1. MgGe2F6 (space group P21/c), (10-1) surface, from the bulk band edges: ML-HSE06 VBM depth below vacuum 7.84 eV